Machine-learning estimates, not calculations

- In (101)/AlSb (110) stack: estimated r2SCAN+rVV10 (remark: this method failed a lab check: work of separation) W_sep 0.74 J/m2
- rhombohedral Ga2O3 (0001)/Ba5Nb4O15 (0001) stack: estimated r2SCAN+rVV10 W_sep 1.47 J/m2
- P-31c Ti3O(10-10) on R-3m Ti5Al2C3(0001): estimated r2SCAN+rVV10 W_sep 3.48 J/m2
- P63/mmc La(0001) on P63/mmc RhTe(10-10): estimated r2SCAN+rVV10 W_sep 2.68 J/m2
- HfTe2 (0001)/KI (100) stack: estimated r2SCAN+rVV10 (remark: this method failed a lab check: work of separation) W_sep 0.22 J/m2
- Tl(0001) on AlF3(01−12) (rhombohedral trifluoride structure): estimated r2SCAN+rVV10 (remark: this method failed a lab check: a work of adhesion's change between two substrates) W_sep 0.31 J/m2
- F-43m GaSb(110) on Pnma LaLuO3(001): estimated r2SCAN+rVV10 W_sep 1.31 J/m2
- NbB (001)/TmAu (111) stack: estimated r2SCAN+rVV10 W_sep 3.1 J/m2
- TaSb2 (20-1)/Sr (0001) stack: estimated r2SCAN+rVV10 W_sep 1.79 J/m2
- CaSe (100)/LiF (100) stack: estimated r2SCAN+rVV10 W_sep 0.39 J/m2
- P2/c LuTaO4(010) on P-3m1 La2O3(0001): estimated r2SCAN+rVV10 W_sep 1.32 J/m2
- V3B4 (001)/CaO (100) stack: estimated r2SCAN+rVV10 (remark: this method failed a lab check: work of separation) W_sep 0.84 J/m2